Machine-learning estimates, not calculations

When the carbon-nitrogen pair (C$_{\mathrm{Cu}}$–N$_{\mathrm{O}}$) in cuprite (Cu$_2$O) is calculated with surrogate HSE06, the association energy for Fermi level at the conduction band minimum (positive = bound) is 0.62 eV.